# Estimates from a network trained on simulations for materials that may not exist (not first-principles results)

| Formula | Symmetry | Method | Distance to the next conduction band of its spin [eV] |
|---|---|---|---|
| Zr₃Mn₂Zn₄Sn₃O₁₈ | Pmmm, orthorhombic | ML-r2SCAN+U | 1.31 |